Approximate values from a learned model for materials that may not exist (not simulated directly).

Calculations on the interface between ScRu and amorphous HfO₂ with ML-r2SCAN (remark: a learned potential made the glass; this method failed a lab check) yield an effective metal work function of 3.57 eV.
Calculations on the interface between Ni₃Ga and amorphous HfSiO₄ with ML-r2SCAN (remark: a learned potential made the glass; this method failed a lab check) yield an effective metal work function of 4.45 eV.
With ML-r2SCAN, we obtain for the interface between WTi and amorphous ZrO₂ (remark: a learned potential made the glass; this method failed a lab check) an effective metal work function of 3.81 eV.
With ML-r2SCAN, we obtain for Au3Mn on amorphous ZrO2 (remark: a learned potential made the glass; this method failed a lab check) an effective metal work function of 4.61 eV.
With ML-r2SCAN, we obtain for the interface between Ni₃Au and amorphous SiO₂ (remark: a learned potential made the glass; this method failed a lab check) an effective metal work function of 4.48 eV.
Calculations on the interface between Pt and amorphous SiO₂ with ML-r2SCAN (remark: a learned potential made the glass; this method failed a lab check) yield an effective metal work function of 5.15 eV.
Calculations on the interface between largely disordered CdHf and amorphous HfO₂ with ML-r2SCAN (remark: a learned potential made the glass; this method failed a lab check) yield an effective metal work function of 3.52 eV.
With ML-r2SCAN, we obtain for the interface between crystalline HfN and amorphous HfO₂ (remark: a learned potential made the glass; this method failed a lab check) an effective metal work function of 3.55 eV.
With ML-r2SCAN, we obtain for the interface between largely disordered Au₃Al and amorphous ZrO₂, with 2 interfacial O atoms per nm² (remark: a learned potential made the glass; this method failed a lab check) an effective metal work function of 4.57 eV.
With ML-r2SCAN, we obtain for the interface between MnNi and amorphous Al₂O₃ (remark: a learned potential made the glass; this method failed a lab check) an effective metal work function of 4.37 eV.
With ML-r2SCAN, we obtain for the interface between crystalline Pd and amorphous HfSiO₄ (remark: a learned potential made the glass; this method failed a lab check) an effective metal work function of 5.40 eV.
With ML-r2SCAN, we obtain for NbTi on amorphous HfO2 with 7 O/nm² between them (remark: a learned potential made the glass; this method failed a lab check) an effective metal work function of 3.74 eV.
With ML-r2SCAN, we obtain for the interface between largely disordered Be₃Pt and amorphous SiO₂ (remark: a learned potential made the glass; this method failed a lab check) an effective metal work function of 4.16 eV.
With ML-r2SCAN, we obtain for the interface between crystalline Mo₃PbN₄ and amorphous Al₂O₃, with 2 interfacial O atoms per nm² (remark: a learned potential made the glass; this method failed a lab check) an effective metal work function of 4.37 eV.
With ML-r2SCAN, we obtain for the interface between Ag₃La and amorphous Al₂O₃ (remark: a learned potential made the glass; this method failed a lab check) an effective metal work function of 3.52 eV.
With ML-r2SCAN, we obtain for crystalline NbTaN2 on amorphous ZrO2 with 2 O/nm² between them (remark: a learned potential made the glass; this method failed a lab check) an effective metal work function of 4.03 eV.
With ML-r2SCAN, we obtain for the interface between Os₃Mg and amorphous HfSiO₄, with 7 interfacial O atoms per nm² (remark: a learned potential made the glass; this method failed a lab check) an effective metal work function of 4.34 eV.
With ML-r2SCAN, we obtain for SnPt on amorphous Al2O3 (remark: a learned potential made the glass; this method failed a lab check) an effective metal work function of 4.49 eV.
With ML-r2SCAN, we obtain for the interface between crystalline PtZn and amorphous HfSiO₄, with 4.5 interfacial O atoms per nm² (remark: a learned potential made the glass; this method failed a lab check) an effective metal work function of 5.62 eV.
With ML-r2SCAN, we obtain for the interface between AuMn and amorphous ZrO₂ (remark: a learned potential made the glass; this method failed a lab check) an effective metal work function of 4.48 eV.
Calculations on the interface between crystalline RuC and amorphous ZrO₂, with 4.5 interfacial O atoms per nm² with ML-r2SCAN (remark: a learned potential made the glass; this method failed a lab check) yield an effective metal work function of 4.43 eV.
Calculations on crystalline Tc on amorphous ZrO2 with ML-r2SCAN (remark: a learned potential made the glass; this method failed a lab check) yield an effective metal work function of 4.24 eV.
With ML-r2SCAN, we obtain for the interface between HfTa and amorphous Al₂O₃, with 2 interfacial O atoms per nm² (remark: a learned potential made the glass; this method failed a lab check) an effective metal work function of 3.74 eV.
With ML-r2SCAN, we obtain for the interface between largely disordered Ca₃Mo and amorphous SiO₂ (remark: a learned potential made the glass; this method failed a lab check) an effective metal work function of 2.95 eV.
With ML-r2SCAN, we obtain for the interface between Sb₃Ti and amorphous HfSiO₄ (remark: a learned potential made the glass; this method failed a lab check) an effective metal work function of 4.59 eV.
Calculations on the interface between crystalline RuTc and amorphous HfSiO₄, with 2 interfacial O atoms per nm² with ML-r2SCAN (remark: a learned potential made the glass; this method failed a lab check) yield an effective metal work function of 4.82 eV.
Calculations on crystalline MoZn on amorphous HfO2 with ML-r2SCAN (remark: a learned potential made the glass; this method failed a lab check) yield an effective metal work function of 4.01 eV.
Calculations on FeZr on amorphous HfO2 with 2 O/nm² between them with ML-r2SCAN (remark: a learned potential made the glass; this method failed a lab check) yield an effective metal work function of 3.61 eV.
With ML-r2SCAN, we obtain for the interface between AuPd and amorphous Al₂O₃ (remark: a learned potential made the glass; this method failed a lab check) an effective metal work function of 5.14 eV.
With ML-r2SCAN, we obtain for the interface between Pt₃Ga and amorphous SiO₂ (remark: a learned potential made the glass; this method failed a lab check) an effective metal work function of 4.86 eV.
With ML-r2SCAN, we obtain for Al3Mg on amorphous Al2O3 (remark: a learned potential made the glass; this method failed a lab check) an effective metal work function of 3.50 eV.
With ML-r2SCAN, we obtain for the interface between PbZr and amorphous SiO₂ (remark: a learned potential made the glass; this method failed a lab check) an effective metal work function of 4.15 eV.